Surrogate-model predictions

| Formula | Functional | Remark | Result |
|---|---|---|---|
| orthorhombic Ti$_9$Se$_2$ (010)/orthorhombic rubidium pentasulfide (001) junction | ML-r2SCAN+rVV10 | this method failed a lab check: work of separation | work of separation per unit area 3.1 J/m2 |
| orthorhombic perovskite-structured lanthanum indate (001)/palladium (111) interface | ML-r2SCAN+rVV10 | this method failed a lab check: a work of adhesion's change between two substrates | interface separation energy 1.7 J/m2 |